Rough figures, taken from calculations and perturbed at random.

What does approximate DFT (r2SCAN) give for the GB segregation energy E_seg per defect of the Σ11(113) boundary of iridium with H solute in interstice 1? about -0.41 eV.
Approximate r²SCAN (VASP, on a learned potential's structure, cutoff ev: 450, mesh ang: 32) puts the GB segregation energy E_seg per defect for the Cu Σ11(113) grain boundary with S substituted at the tight site at about 0.22 eV.
We consider the Σ9(114) Mo GB co-doped with C at interstitial position 1 and O replacing the Mo atom with the large local volume, for which the approximate DFT (r2SCAN) GB segregation energy E_seg per defect is about -1.14 eV.
For a system consisting of a Σ11(113) grain boundary in Rh with P in hole 1, the approximate HSE06 (Ansatz, on a learned potential's structure, mesh ang: 24) GB segregation energy E_seg per defect is -0.42 eV.
What does approximate r²SCAN (Ansatz, on a learned potential's structure, grain ang: 15, mesh ang: 45, relaxed ang: 10) give for the GB segregation energy E_seg per defect of the Rh Σ13(320) GB with interstitial S (site 1), substitutional Si (expanded site) and substitutional P (compressed site)? about -1.46 eV.
The approximate DFT (r2SCAN) result for the GB segregation energy E_seg per defect of a Σ5(310) grain boundary in Mo with S in hole 1 is -2.46 eV.
Checked the approximate r²SCAN (Ansatz, on a learned potential's structure, coarse mesh) GB segregation energy E_seg per defect for a Σ19(331) boundary in rhodium with fluorine replacing the host atom at the spacious site and got about -2.9 eV.
Applied to the Σ11(332) boundary of copper with O solute in interstice 1, approximate LDA (VASP, on a learned potential's structure, mesh ang: 32) gives the GB segregation energy E_seg per defect as about -1.07 eV.
In the case of a Σ5(210) grain boundary in Mo with its roomy atom taken out and its tight atom taken out, the GB segregation energy E_seg per defect from approximate LDA (VASP, on a learned potential's structure, grain ang: 13, relaxed ang: 9) is -1.94 eV.
The approximate DFT (r2SCAN) number for the GB segregation energy E_seg per defect of a (11-23) grain boundary in Ru with S in hole 1 and S in hole 2 is about -2.30 eV.
Approximate DFT (r2SCAN) predicts the GB segregation energy E_seg per defect for the N-doped Mo Σ3(111) GB (substitution at the open site) to be -2.5 eV.
What does approximate r²SCAN (VASP, on a learned potential's structure, coarse mesh) give for the GB segregation energy E_seg per defect of a (10-11) grain boundary in ruthenium with sulfur replacing the host atom at the compressed site? -1.4 eV.
